{"compound": "zinc telluride/In0.375Ga0.625As0.3125Sb0.6875 heterostructure on a (001) GaSb substrate", "method": "ML-HSE06 + SOC", "remark": "this method failed a lab check", "electron barrier from the first layer into the second [eV]": -1.05}
{"compound": "indium arsenide/In0.3125Ga0.6875As0.9375P0.0625 heterostructure on a (001) InP substrate", "method": "ML-HSE06 + SOC", "remark": "this method failed a lab check", "electron barrier from the first layer into the second [eV]": 0.23}
{"compound": "In0.125Al0.6875Ga0.1875N/Ga0.1875Al0.8125N heterostructure on a (10−10) Al0.375Ga0.625N substrate", "method": "ML-HSE06 + SOC", "remark": "this method failed a lab check", "electron barrier from the first layer into the second [eV]": 0.60}
{"compound": "InP0.9375As0.0625/indium arsenide heterostructure on a (001) InP substrate", "method": "ML-HSE06 + SOC", "remark": "this method failed a lab check", "electron barrier from the first layer into the second [eV]": -0.45}
{"compound": "Ga0.4375Al0.5625As/Al0.0625Ga0.9375As0.6875P0.3125 heterostructure on a (001) InP substrate", "method": "ML-HSE06 + SOC", "remark": "this method failed a lab check", "electron barrier from the first layer into the second [eV]": -0.30}
{"compound": "In0.375Al0.125Ga0.5As0.375Sb0.625/In0.3125Al0.25Ga0.4375P heterostructure on a (001) In0.125Al0.875Sb substrate", "method": "ML-HSE06 + SOC", "remark": "this method failed a lab check", "electron barrier from the first layer into the second [eV]": 0.01}
{"compound": "aluminum arsenide/Si0.78125Ge0.09375Sn0.125 heterostructure on a (001) Si0.625Ge0.375 substrate", "method": "ML-HSE06 + SOC", "remark": "this method failed a lab check", "electron barrier from the first layer into the second [eV]": -0.14}
{"compound": "Zn0.5625Mg0.4375S0.75Te0.25/Cd0.25Mg0.75S on GaAs(001)", "method": "ML-HSE06 + SOC", "remark": "this method failed a lab check", "electron barrier from the first layer into the second [eV]": -0.17}